Rough figures, taken from calculations and perturbed at random.

What does approximate r2SCAN meta-GGA give for the unrelaxed W_sep of the ZrO2/AlMg interface (remark: a learned potential made the glass)? about 1.76 J m⁻².
Note that the approximate r2SCAN (VASP, relaxed, spin orbit: False) electron barrier height shift for the Sb_Ge substitutional defect with 3 Ti, 1 Ge and 3 Si neighbours in the a-Ti0.50(Si,Ge)0.50 contact layer on Si0.5Ge0.5 (site 1 of sample 21) is about -0.07 eV.
Approximate r2SCAN meta-GGA | interstitial tungsten diffusion in SnO2 (P4_2/mnm, No. 136, rutile, 6+ charge state) (remark: r2SCAN's barrier changed by -0.32 eV from the smaller supercell to the larger, so it may not be converged in the cell's size; In r2SCAN another form that isn't compact lies up to 0.2 eV below the one that the barrier counts from; The lowest form's or the saddle's largest moves, in the smaller cell and then in HSE06, add up to over 0.8 Å, so HSE06's value is less sure) | (0 0 1) in-plane migration barrier | about 1.19 eV
If approximate r2SCAN meta-GGA is used for the carbon–carbon complex (CO–CO) in ordered Hf0.5Zr0.5O2 (Pc, No. 7, ordered mixed crystal) (remark: a level of C_O–C_O may be missing), the resulting charge-state transition level (+4/+2) referenced to the VBM is about 1.4 eV.
